Within ML-r2SCAN meta-GGA, crystalline HfWN₂ on a-HfO₂ (remark: a learned potential made the glass) is found to have a work of separation W_sep without relaxation of 1.46 J m⁻².
crystalline TiZrV₂ on a-Al₂O₃ was studied in ML-r2SCAN meta-GGA (remark: a learned potential made the glass), where its work of separation W_sep without relaxation equals 3.92 J m⁻².
Nb₃Hf on a-Al₂O₃ was studied in ML-r2SCAN meta-GGA (remark: a learned potential made the glass), where its work of separation W_sep without relaxation equals 3.20 J m⁻².
Within ML-r2SCAN meta-GGA, Pd₃Zr on a-Al₂O₃, with 7 interfacial O atoms per nm² (remark: a learned potential made the glass) is found to have a work of separation W_sep without relaxation of 3.22 J m⁻².
largely disordered Zr₃Rh on a-ZrO₂ was studied in ML-r2SCAN meta-GGA (remark: a learned potential made the glass), where its work of separation W_sep without relaxation equals 4.33 J m⁻².
Within ML-r2SCAN meta-GGA, crystalline HfAuC₂ on a-HfO₂, with 4.5 interfacial O atoms per nm² (remark: a learned potential made the glass) is found to have a work of separation W_sep without relaxation of 3.46 J m⁻².
Fe₃W on a-HfSiO₄ was studied in ML-r2SCAN meta-GGA (remark: a learned potential made the glass), where its work of separation W_sep without relaxation equals 1.61 J m⁻².
Y₃Bi on a-HfO₂, with 4.5 interfacial O atoms per nm² was studied in ML-r2SCAN meta-GGA (remark: a learned potential made the glass), where its work of separation W_sep without relaxation equals 3.73 J m⁻².